Calculated results with some random noise added

Task: estimate the approximate HSE06 result for a complex of one Zr atom in place of a host Hf atom and the Ba-on-Hf substitution at nearest-neighbour separation in monoclinic HfO2 (remark: the host may rearrange around Ba_Hf–Zr_Hf(0); the host may rearrange around Ba_Hf(0)).
Answer: pair binding energy at total charge 0 0.1 eV

Task: estimate the approximate HSE06 result for a vacant Si site directly beside P substituting for Ge in zinc-blende SiGe (an ordered alloy).
Answer: ε(0/-1) above the valence band maximum 0.35 eV